Predictions of a model fitted to DFT for materials that may not exist:

monoclinic C15H10CsNO4 [P21], temp. 300 K by ML-DFT-r2SCAN => lattice thermal conductivity κ_pure of isotopically pure material 0.95 W/m·K